Neural-network predictions for materials that may not exist:

At the ML-r2SCAN meta-GGA level, Ba8Zn6Ga3Si3Pd20 (Cmmm, orthorhombic) shows a shear modulus of 24.5 GPa.
At the ML-r2SCAN meta-GGA level, the Hf2Pd–InGaP2(001) interface shows an interface energy of -0.23 J/m².
According to ML-r²SCAN+rVV10, the (001) surface of PbSnS2 (P21/m) has an ionization energy of 4.54 eV.
According to ML-r2SCAN meta-GGA, RbLi(NO3)2 (P2_1, monoclinic) has a shear modulus of 7.3 GPa.
According to ML-r²SCAN+rVV10, a (001) slab of Pb6O4(NaO3)(ClO3) (Pmmn, orthorhombic) (from the bulk band edges) has an ionization energy of 6.11 eV.
According to an ML model of a dielectric-dependent hybrid + spin-orbit coupling, the KTaO3/KSbO3 heterojunction on a (001) K0.5Ag0.5Ta0.75Sb0.25O3 substrate (remark: this method failed a lab check) has a hole barrier from the first layer into the second of 0.09 eV.
According to ML-r²SCAN+rVV10, the (112) surface of Ba2MgZnSb4 (I-4m2) has a surface energy of 0.61 J/m2.
According to ML-r2SCAN meta-GGA, cesium peroxide (P-6, hexagonal) has an electronic permittivity of 3.00.
At the ML-r²SCAN+rVV10 level, amorphous S-As-Se (31 at.% As and 29 at.% Se, balance S) (remark: a learned potential made the glass) shows a density of 3.52 g/cm³.
At the ML-HSE06 + spin-orbit coupling level, the Al0.625Ga0.375As0.4375Sb0.5625/In0.625Al0.375As0.875P0.125 heterojunction on a (110) InP substrate (remark: this method failed a lab check) shows a hole barrier from the first layer into the second of 0.43 eV.
At the ML-r²SCAN+rVV10 with HSE06 band edges level, La2TiO5(100) on CaPtO3(110) shows a valence offset (film less substrate) of -1.24 eV.
According to ML-r²SCAN with HSE06 band edges, substitutional iron on the magnesium site (FeMg) in norsethite barium magnesium carbonate (R-3c, rhombohedral) (remark: further charges may be stable) has a transition level above valence band (+1/0) of 2.47 eV.
At the ML model of a dielectric-dependent hybrid + spin-orbit coupling level, the KTaO3/YSc0.5Lu0.5O3 heterojunction on a (001) LaGaO3 substrate (remark: this method failed a lab check) shows a hole barrier from the first layer into the second of -0.49 eV.
At the ML-r²SCAN+U and HSE06 level, ZnNiO2 (R-3m) shows an electronic permittivity of 4.66.
According to ML-HSE06 hybrid DFT, Sr8La4Cu12O27 (C2/m, monoclinic) has an estimated band gap of 0.00 eV.
At the ML-r2SCAN meta-GGA level, LaPtZnAl2 (P4mm, tetragonal) shows an estimated band gap of 0.00 eV.
At the ML-r2SCAN meta-GGA level, MoPd2Ge3 (P-6, hexagonal) shows an estimated band gap of 0.00 eV.
At the ML-r²SCAN+rVV10 level, monoclinic ZrO2(111) with a Ti9Se2(010) overlayer (remark: this method failed a lab check) shows a work of separation of 1.84 J/m².
According to ML-r2SCAN meta-GGA, amorphous Hf-H-C (28 at.% H and 11 at.% C, balance Hf, density 2.014 g/cm³) (remark: a learned potential made the glass) has a static dielectric constant of 16.0.
According to ML-r²SCAN+rVV10, La3Na (P6_3/mmc, hexagonal) has an estimated band gap of 0.00 eV.
According to ML-r2SCAN meta-GGA, Sc12Co6Sb (Im-3) has a shear modulus of 42.1 GPa.
At the ML-r²SCAN+rVV10 with HSE06 band edges level, Rh(001)/olivine-type BeAl2O4(101) shows an electron barrier of 4.92 eV.
According to ML-r²SCAN+rVV10, SrAuGe (P2_13, cubic) has an estimated band gap of 0.00 eV.
According to ML-r²SCAN+rVV10, Cu3AsS4(110) with a Co2Si(001) overlayer (remark: this method failed a lab check) has a work of separation of 2.18 J/m².